Approximate values from a learned model for possibly hypothetical materials (not first-principles results).

## Zr4Fe6RuAl [P-3m1, No. 164]
ML-DFT (r2SCAN) results
electrical resistivity times electron MFP: 25.5 ×10⁻¹⁶ Ω m²

## ZrFe4Nb [F-43m, No. 216]
ML-DFT (r2SCAN) results
electrical resistivity times electron MFP: 13.1 ×10⁻¹⁶ Ω m²

## Dy6Mn2V2Ni4Ge [R3, No. 146]
ML-DFT (r2SCAN) results
electrical resistivity times electron MFP: 37.7 ×10⁻¹⁶ Ω m²

## Sc4VFe3 [P4/mmm]
ML-DFT (r2SCAN) results
electrical resistivity times electron MFP: 16.5 ×10⁻¹⁶ Ω m²

## Ca3Mg2In [Cmmm]
ML-DFT (r2SCAN) results
electrical resistivity times electron MFP: 16.1 ×10⁻¹⁶ Ω m²

## GdLa2Pd4In [R-3m, No. 166]
ML-DFT (r2SCAN) results
electrical resistivity times electron MFP: 17.9 ×10⁻¹⁶ Ω m²

## CaYScMn [F-43m, No. 216]
ML-DFT (r2SCAN) results
electrical resistivity times electron MFP: 25.9 ×10⁻¹⁶ Ω m²

## CaFeCoGe2 [I-4m2, No. 119]
ML-DFT (r2SCAN) results
electrical resistivity times electron MFP: 28.3 ×10⁻¹⁶ Ω m²

## BaCo6Ge2 [P4/mmm, No. 123]
ML-DFT (r2SCAN) results
electrical resistivity times electron MFP: 17.7 ×10⁻¹⁶ Ω m²

## YZr9Sc7Ti6Rh5 [P4mm]
ML-DFT (r2SCAN) results
electrical resistivity times electron MFP: 18.6 ×10⁻¹⁶ Ω m²

## SrZnGa3 [I-4m2, No. 119]
ML-DFT (r2SCAN) results
electrical resistivity times electron MFP: 17.4 ×10⁻¹⁶ Ω m²

## La2Ni3As [Fmmm, No. 69]
ML-DFT (r2SCAN) results
electrical resistivity times electron MFP: 33.8 ×10⁻¹⁶ Ω m²

## SrGe4Si3 [P4/mmm, No. 123]
ML-DFT (r2SCAN) results
electrical resistivity times electron MFP: 21.2 ×10⁻¹⁶ Ω m²

## V2NbAs4 [C2/m, No. 12]
ML-DFT (r2SCAN) results
electrical resistivity times electron MFP: 32.0 ×10⁻¹⁶ Ω m²

## Ga3B10W4Au3 [P321, No. 150]
ML-DFT (r2SCAN) results
electrical resistivity times electron MFP: 23.5 ×10⁻¹⁶ Ω m²

## Sc2ZrCu3 [P4/mmm, No. 123]
ML-DFT (r2SCAN) results
electrical resistivity times electron MFP: 12.6 ×10⁻¹⁶ Ω m²

## La8Sc2Sn [C2/m]
ML-DFT (r2SCAN) results
electrical resistivity times electron MFP: 25.8 ×10⁻¹⁶ Ω m²

## Cr12Fe2SiWC3 [C2/m, No. 12]
ML-DFT (r2SCAN) results
electrical resistivity times electron MFP: 38.3 ×10⁻¹⁶ Ω m²

## Ti2NbB4 [Imm2, No. 44]
ML-DFT (r2SCAN) results
electrical resistivity times electron MFP: 14.5 ×10⁻¹⁶ Ω m²

## Y3Ni2Ga2 [Pbcm, No. 57]
ML-DFT (r2SCAN) results
electrical resistivity times electron MFP: 30.5 ×10⁻¹⁶ Ω m²

## Ca2Pd4As3 [I-4m2, No. 119]
ML-DFT (r2SCAN) results
electrical resistivity times electron MFP: 22.6 ×10⁻¹⁶ Ω m²

## Ba3SrYC6F6 [P21/m]
ML-r2SCAN+rVV10 results
electrical resistivity times electron MFP: 61.0 ×10⁻¹⁶ Ω m²

## Zr6ScAl6Sn2Ir6 [P1, No. 1]
ML-DFT (r2SCAN) results
electrical resistivity times electron MFP: 31.7 ×10⁻¹⁶ Ω m²

## Sr2Al5Ge [Cmcm, No. 63]
ML-DFT (r2SCAN) results
electrical resistivity times electron MFP: 28.4 ×10⁻¹⁶ Ω m²